Estimates for ideal, clean interfaces

rhombohedral KPrS2 (10-14) on top of cubic SrS (100) was studied in surrogate r²SCAN+rVV10, where its work of separation W_sep equals 0.9 J/m2. Within surrogate r²SCAN+rVV10, Cu3Au-type NbIr3 (111) on top of hexagonal WS2 (0001) (remark: this method failed a lab check: work of separation) is found to have a work of separation W_sep of 1.4 J/m2.